Approximate values: calculated results with some random noise added.

System: vacancy-assisted diffusion of substitutional S on O sites in polar orthorhombic HfO2 (q = +2); functional: approximate HSE06; max. ETS over solute jumps: 0.7 eV.
Checked the approximate PBE0 ε(0/-1) − Ev for a Ta-on-Hf substitution (Ta_Hf) in polar orthorhombic HfO2 (Pca2_1) and got 5.6 eV.
We consider Mg on Ga's site next to interstitial H in zinc-blende GaP (F-43m), for which the approximate HSE06 complex binding energy for neutral pair from neutral constituents (isolated defects minus complex) is about 2.41 eV.
Modelling a Ba-on-Hf substitution next to an Al-on-Hf substitution (Ba_Hf–Al_Hf) in monoclinic HfO2 (P2_1/c) (remark: the host may rearrange around Al_Hf–Ba_Hf(-1)) with approximate PBE0, one finds that the ε(-1/-3) − Ev is 2.47 eV.
The value we adopt for the approximate r2SCAN (Ansatz, unrelaxed, k points: 4) ΔE_seg (bulk reference) of the Al-doped a-Ti0.50Si0.50/Si contact (sample 9, dopant on Si site 4 in plane 4, with 4 Si neighbors) is -0.92 eV.
We report the approximate r2SCAN Eb (solute–vacancy, positive = attractive) for Al migration by the vacancy mechanism in Ta (Im-3m, bcc, on Ta's site, paired with a vacancy of Ta) as about 0.39 eV.
The value we adopt for the approximate PBE0 ε(0/-2) − Ev of H at an interstitial site next to a F-on-O substitution (H_i–F_O) in sinoite (Si2N2O) (remark: the host may rearrange around F_O–H_i(0)) is 5.29 eV.
Here the activation energy for diffusion (Ea) for vacancy-assisted diffusion of substitutional Mn on Rh sites in fcc Rh is given by approximate r2SCAN as 3.4 eV.
The conduction band offset (CBO, Y0.9Al0.1O1.29N0.14 relative to 4H-SiC) obtained with approximate r2SCAN with hybrid band edges for the 4H-SiC–a-Y0.9Al0.1O1.29N0.14 interface (remark: a learned potential made the glass; this method failed a lab check: barrier for electrons) is -0.02 eV.
Q: What is the approximate r2SCAN ε(+1/-1) − Ev for H at an interstitial site next to a Si-on-Ge substitution (H_i–Si_Ge) in alpha-quartz GeO2 (P3_121) (remark: the host may rearrange around Si_Ge–H_i(-1))? A: 3.7 eV.
The predicted φBp for the hexagonal Dy(10-10)/CrVO4-type InVO4(011) contact (remark: this method failed a lab check: a barrier's change between two metals on one substrate; 4f levels left out), using approximate r2SCAN+rVV10 with HSE06 band edges, is about 3.71 eV.
For the change in the band offsets of GaAs relative to Ge of C_Ge at the GaAs/Ge(110) heterointerface (0.73×10¹⁴ atoms/cm²), approximate r2SCAN yields about 0.00 eV.
